Rough figures, taken from calculations and perturbed at random.

The table lists the approximate r²SCAN migration barrier in all three dimensions for W migration by the interstitial mechanism in CdTe (F-43m, zinc-blende, charge +1, unpaired electrons: 3) (remark: The search reached its limit of time before it had tried every likely hop, so a lower path is likelier than usual; If the spin changes on the way, to 5 unpaired electrons, the barrier in r2SCAN could be as low as 0.75 eV) as 0.8 eV.
Question: For interstitial W diffusion in cubic yttrium oxide (Ia-3, #206, bixbyite, q = +2, unpaired electrons: 2), what is the migration barrier in all three dimensions in approximate r²SCAN? Answer: 2.2 eV.
In approximate r²SCAN, the E_m along [0 0 1] associated with interstitial Ti diffusion in tetragonal hafnium silicate (I41/amd, #141, zircon-type, q = +4) (remark: r2SCAN's barrier changed by +0.55 eV from the smaller supercell to the larger, so it may not be converged in the cell's size) is about 1.08 eV.
Property: ΔE_m for migration in the (0 0 1) plane; system: interstitial Pt diffusion in hexagonal zinc oxide (P63mc, #186, wurtzite, q = 0); approximate HSE06 value: about 0.8 eV.
Here the E_m along [0 0 1] for Au migration by the interstitial mechanism in Si2N2O (Cmc21, orthorhombic, charge -1) is given by approximate HSE06 as about 0.6 eV.
If you need the E_m along [0 0 1] for interstitial Ni diffusion in tetragonal hafnium silicate (I41/amd, #141, zircon-type, q = 0), approximate HSE06 gives about 0.39 eV.
Estimated E_m along [0 0 1] for interstitial Be diffusion in tetragonal tin dioxide (P42/mnm, #136, rutile, q = +2) (approximate r²SCAN): about 0.9 eV.
Within approximate HSE06, the ΔE_m for migration in the (0 0 1) plane for interstitial W diffusion in trigonal lanthanum oxide (P-3m1, #164, hexagonal, q = +6) comes to 1.68 eV.
For interstitial La diffusion in cubic cuprous oxide (Pn-3m, #224, cuprite, q = +3) (remark: The lowest form's or the saddle's largest moves, in the smaller cell and then in HSE06, add up to over 0.8 Å, so HSE06's value is less sure), the migration barrier in all three dimensions expected from approximate HSE06 is 0.3 eV.
Evaluating the migration barrier in all three dimensions for interstitial N diffusion in cubic magnesium oxide (Fm-3m, #225, rock-salt, q = -1) with approximate r²SCAN gives 1.35 eV.
For reference, the approximate HSE06 ΔE_m for migration in the (1 0 0) plane for interstitial S diffusion in monoclinic zirconia (P21/c, #14, monoclinic, q = +2) is about 2.0 eV.
What does approximate r²SCAN give for the migration barrier in all three dimensions of interstitial Pt diffusion in rhombohedral lithium tantalate (R3c, #161, rhombohedral, q = +2)? about 1.3 eV.
